Surrogate-model predictions

* film of cubic Laves phase ScNi2 (111) on orthorhombic BiF3 (100): ML-predicted r2SCAN+rVV10 (remark: this method failed a lab check: work of separation) work of separation 3.41 J m⁻²
* film of tetragonal HfH2 (101) on tetragonal Sr2TiO4 (110): ML-predicted r2SCAN+rVV10 (remark: this method failed a lab check: work of separation) work of separation 1.24 J m⁻²
* film of cubic NaCl (100) on sodalite-type Ca4Al6O13 (100): ML-predicted r2SCAN+rVV10 work of separation 0.62 J m⁻²
* film of orthorhombic FeB (210) on bcc Na (100): ML-predicted r2SCAN+rVV10 work of separation 1.23 J m⁻²
* film of tetragonal BaS3 (001) on cubic CaO (100): ML-predicted r2SCAN+rVV10 work of separation 0.32 J m⁻²
* film of tetragonal TiSb2 (110) on tetragonal BaNb7O9 (001): ML-predicted r2SCAN+rVV10 work of separation 0.93 J m⁻²
* film of perovskite CaSnO3 (001) on tetragonal CuInSe2 (110): ML-predicted r2SCAN+rVV10 work of separation 1.17 J m⁻²
* Pmn21 WTe2(001) on I4/mcm W2B(211): ML-predicted r2SCAN+rVV10 work of separation 1.26 J m⁻²
* Fm-3m TiC(100) on F-43m HoNiSb(110): ML-predicted r2SCAN+rVV10 (remark: this method failed a lab check: work of separation) work of separation 1.93 J m⁻²
* P63/mmc InGaO3(10-12) on P213 RuSi(100): ML-predicted r2SCAN+rVV10 work of separation 1.93 J m⁻²
* Ta(110) on Nb2C(0001) (anti-CdI2 structure): ML-predicted r2SCAN+rVV10 (remark: this method has passed no lab check, and failed one on pairs that react) work of separation 5.44 J m⁻²
* film of rutile RuO2 (110) on tetragonal KInTe2 (211): ML-predicted r2SCAN+rVV10 (remark: this method failed a lab check: work of separation) work of separation 0.96 J m⁻²